Estimated by a model fitted to DFT

{"compound": "Ca(111)/ZnO(11−20)", "method": "estimated r2SCAN+rVV10", "remark": "this method failed a lab check: a work of adhesion's change between two substrates", "work of separation [J/m²]": 2.01}
{"compound": "cubic LaSe(100) deposited on orthorhombic Cr3C2(101)", "method": "estimated r2SCAN+rVV10", "work of separation [J/m²]": 2.49}